# Learned estimates of DFT results for known or invented materials

Crystal & Theory & Remark & p-type barrier height [eV] \\
\hline
MoRh3 on AlGaN2(10-10) & ML-r2SCAN with HSE06 band edges & this method failed a lab check & 2.07 \\
Er5Si3/silicon(111) interface, with segregated O & ML-r2SCAN with HSE06 band edges & this method failed a lab check; 4f levels left out & 0.82 \\
osmium/zinc oxide (10-10) interface & ML-r2SCAN with HSE06 band edges & this method failed a lab check & 2.30 \\
CaGe/Cd2SeTe(001) interface & ML-r2SCAN with HSE06 band edges & this method failed a lab check & 1.54 \\
YIr/zinc telluride (110) interface & ML-r2SCAN with HSE06 band edges & this method failed a lab check & 1.24 \\
VNi3 on BP(001) & ML-r2SCAN with HSE06 band edges & this method failed a lab check & 0.74 \\
niobium-tin/SiGe(001) interface & ML-r2SCAN with HSE06 band edges & this method failed a lab check & 0.46 \\
AuCu/diamond(001) interface & ML-r2SCAN with HSE06 band edges & this method failed a lab check & 0.90 \\
TaCr2/cadmium telluride (001) interface & ML-r2SCAN with HSE06 band edges & this method failed a lab check & 0.76 \\
Sc5Si3 on BeTe(001) & ML-r2SCAN with HSE06 band edges & this method failed a lab check & 1.05 \\
VRh/gallium antimonide (001) interface & ML-r2SCAN with HSE06 band edges & this method failed a lab check & 0.08 \\
ScAs on 4H-SiC(000-1) & ML-r2SCAN with HSE06 band edges & this method failed a lab check & 1.09 \\